{"formula": "WNbO₅", "sg": "#15", "xc": "ML-r2SCAN+U shifted to the HSE06 gap", "refractive index at long wavelengths": 2.51}
{"formula": "ordered Mg₀.₇₅Zn₀.₂₅O", "sg": "#31", "xc": "ML-r2SCAN shifted to the HSE06 gap", "refractive index at long wavelengths": 1.70}